Formula	Space group	Theory	Interband contribution to ε$_2$ at 1.25 eV
Ca6Y2AlAu7	Immm	ML-r²SCAN	21.0
Zr$_3$IrSe$_8$	R$\bar{3}$m	ML-r2SCAN+rVV10	3.92
LaScV$_2$Fe$_2$	P$\bar{3}$m1	ML-r²SCAN	34.2
titanium(II) selenide	Fm$\bar{3}$m	ML-r²SCAN	15.5
ScRh$_2$Ru$_3$	P4/nmm	ML-r²SCAN	66
Zn$_2$MgTe$_4$	P$\bar{4}$2m	ML-r2SCAN+rVV10	2.46
In$_4$Pb$_3$	I$\bar{4}$3d	ML-r²SCAN	60
ScHf3Zn8	R3m	ML-r²SCAN	34.0
Nb$_6$IrGa$_2$	P$\bar{6}$2m	ML-r²SCAN	38.0
La2Ir5B4	Fmmm	ML-r²SCAN	23.0
YPd$_2$P	Cmcm	ML-r²SCAN	18.5
Se$_2$Cu	I4/mmm	ML-r²SCAN	13.7
Y$_{12}$NbHg$_3$P$_3$S$_8$	F222	ML-r²SCAN	14.8
Ti$_6$AlGa$_2$	P$\bar{6}$2m	ML-r²SCAN	31.4
Ta4Nb3Al3Zn3Rh3Au3	P4mm	ML-r²SCAN	34.8
Mn2Nb7V7Fe10Mo7	F-43m	ML-r²SCAN	46.4
CaCoSi3	R3	ML-r²SCAN	25.2
TeLiAu$_4$Zn$_2$	R$\bar{3}$m	ML-r²SCAN	33.6
yttrium monoselenide	P6$_3$/mmc	ML-r²SCAN	21.5
Pt$_8$Pd$_2$Sn	C2/m	ML-r²SCAN	48.9
Sr2Bi4As	P4/mcc	ML-r2SCAN+rVV10	20.7
CoRhRu	Pnma	ML-r²SCAN	72
PaZrP$_2$	P3m1	ML-r²SCAN	19.1
IrPtPd	P4/nmm	ML-r²SCAN	50.4